Estimated by a model fitted to DFT

R-3m B13C2(01-12) on Pnma SnSe(100) was studied in ML-estimated r²SCAN+rVV10 (remark: this method failed a lab check: work of separation), where its work of separation equals 1.67 J/m².
Within ML-estimated r²SCAN+rVV10, the interface between Pt(001) and Ti-terminated 312 MAX-structured Ti3AlC2(0001) (remark: this method has passed no lab check, and failed one on pairs that react) is found to have a work of separation of 6.69 J/m².
the Pm-3m Ba3SnO(110)/P4mm PbTiO3(100) interface was studied in ML-estimated r²SCAN+rVV10 (remark: this method failed a lab check: work of separation), where its work of separation equals 1 J/m².
Within ML-estimated r²SCAN+rVV10, Pnma Nd2S3(101) on F-43m AlAs(110) is found to have a work of separation of 0.64 J/m².
Within ML-estimated r²SCAN+rVV10, the P63/mmc AgAlO2(10-10)/Cmcm SnSe(111) interface is found to have a work of separation of 0.49 J/m².
the interface between Sr(001) and rock salt-structured VN(110) was studied in ML-estimated r²SCAN+rVV10 (remark: this method has passed no lab check, and failed one on pairs that react), where its work of separation equals 2.21 J/m².
C2/m CuAl(10-1) on P4/mmm NbRu(111) was studied in ML-estimated r²SCAN+rVV10, where its work of separation equals 4.59 J/m².
Within ML-estimated r²SCAN+rVV10, the Fm-3m BaO(100)/R-3m Ca2AsI(10-14) interface is found to have a work of separation of 0.6 J/m².
Within ML-estimated r²SCAN+rVV10, the I4/mmm TiH2(112)/P-3m1 Ag2F(01-11) interface is found to have a work of separation of 2.3 J/m².
Within ML-estimated r²SCAN+rVV10, Cmcm Hf3AlN(010) on F-43m SiGe(110) (remark: this method failed a lab check: work of separation) is found to have a work of separation of 3.71 J/m².
Fm-3m Au(110) on I41/a ZrGeO4(001) was studied in ML-estimated r²SCAN+rVV10 (remark: this method failed a lab check: work of separation), where its work of separation equals 0.76 J/m².
the interface between Ir(111) and MnP-structured NiSi(111) was studied in ML-estimated r²SCAN+rVV10 (remark: this method has passed no lab check, and failed one on pairs that react), where its work of separation equals 4.37 J/m².
F-43m ZnSe(110) on Pnma GdScO3(001) was studied in ML-estimated r²SCAN+rVV10, where its work of separation equals 1.31 J/m².
Fm-3m Ac(111) on P63/mmc InSe(0001) was studied in ML-estimated r²SCAN+rVV10 (remark: this method failed a lab check: work of separation), where its work of separation equals 1.71 J/m².
Within ML-estimated r²SCAN+rVV10, the Pnma MoGe2(001)/Fd-3m C(110) interface (remark: this method failed a lab check: work of separation) is found to have a work of separation of 3.89 J/m².
Within ML-estimated r²SCAN+rVV10, the I4/m Ti5Te4(100)/P63/mmc Sr(10-10) interface is found to have a work of separation of 0.94 J/m².
the interface between Mo(110) and orthorhombic perovskite-structured LaGaO3(120) was studied in ML-estimated r²SCAN+rVV10 (remark: this method failed a lab check: a work of adhesion's change between two substrates), where its work of separation equals 1.92 J/m².
Within ML-estimated r²SCAN+rVV10, the P63/mmc Re(10-11)/I-4 Cu2ZnSnSe4(100) interface (remark: this method failed a lab check: work of separation) is found to have a work of separation of 2.85 J/m².
the P63/mmc Cd(0001)/Fm-3m SrO(100) interface was studied in ML-estimated r²SCAN+rVV10 (remark: this method failed a lab check: work of separation), where its work of separation equals 0.65 J/m².
Within ML-estimated r²SCAN+rVV10, the Pmmn CuTe(001)/P-3m1 Ta2C(0001) interface is found to have a work of separation of 1.99 J/m².
Within ML-estimated r²SCAN+rVV10, P63/mmc Ru(10-10) on F-43m InAs(100) (remark: this method failed a lab check: work of separation) is found to have a work of separation of 3.08 J/m².
the I4/mcm Cr5B3(101)/P42/n Zr3Ge(100) interface was studied in ML-estimated r²SCAN+rVV10, where its work of separation equals 5.08 J/m².
the R-3m B6P(01-12)/P63/mmc MoTe2(0001) interface was studied in ML-estimated r²SCAN+rVV10, where its work of separation equals 0.56 J/m².
the interface between AgMg(110) and ruthenium diboride-structured OsB2(110) was studied in ML-estimated r²SCAN+rVV10 (remark: this method has passed no lab check, and failed one on pairs that react), where its work of separation equals 2.72 J/m².
the C2/m NbAs2(10-1)/P-6m2 MoC(11-20) interface was studied in ML-estimated r²SCAN+rVV10, where its work of separation equals 2.22 J/m².
Within ML-estimated r²SCAN+rVV10, the I41md TaP(001)/Fm-3m PtIn2(111) interface is found to have a work of separation of 3.12 J/m².
the interface between Cd(0001) and zircon-structured ZrSiO4(100) was studied in ML-estimated r²SCAN+rVV10 (remark: this method failed a lab check: a work of adhesion's change between two substrates), where its work of separation equals 0.51 J/m².
Within ML-estimated r²SCAN+rVV10, the P63/mmc Tc(10-10)/R-3m Sr2NBr(10-14) interface (remark: this method failed a lab check: work of separation) is found to have a work of separation of 2.02 J/m².
Within ML-estimated r²SCAN+rVV10, the interface between Os(0001) and rock salt-structured HfC(001) (remark: this method has passed no lab check, and failed one on pairs that react) is found to have a work of separation of 3.42 J/m².
Within ML-estimated r²SCAN+rVV10, Fddd TiGe2(010) on Fm-3m KCl(100) (remark: this method failed a lab check: work of separation) is found to have a work of separation of 0.31 J/m².
Within ML-estimated r²SCAN+rVV10, P4/nmm LaOCl(001) on C2/c NdB3O6(10-1) is found to have a work of separation of 0.39 J/m².
Within ML-estimated r²SCAN+rVV10, the Fm-3m Ir(100)/Fm-3m Pt(100) interface is found to have a work of separation of 6.04 J/m².